Surrogate-model predictions (not first-principles results):

Calculations on orthorhombic BiInSe (Pbca, No. 61) (T = 300 K) with ML-r2SCAN meta-GGA yield an isotopically pure lattice thermal conductivity of 2.34 W/(m K).
With ML-r2SCAN+U, we obtain for tetragonal MnSnO4 (I-4m2, No. 119) (T = 300 K) an isotopically pure lattice thermal conductivity of 14.5 W/(m K).
Calculations on monoclinic Ba2Ca(BS3)2 (C2/m, No. 12) (T = 300 K) with ML-r2SCAN meta-GGA yield an isotopically pure lattice thermal conductivity of 1.32 W/(m K).
With ML-r2SCAN meta-GGA, we obtain for BeAl2Se4 (Pm) a mean lattice thermal conductivity with one isotope of each element at 300 K by the Boltzmann equation in r2SCAN of 13.0 W/(m K).